A fitted model's guesses for known or invented materials (not simulated directly):

SrSc6B4 (space group P6/mmm, No. 191) by ML-r²SCAN, quasi-harmonic to first order → mean linear thermal expansion coefficient at 300 K from r2SCAN 9.9 ×10⁻⁶ K⁻¹
RbCuO2 (space group C2/c, No. 15) by ML-r²SCAN+U → predicted VBM–CBM gap 1.47 eV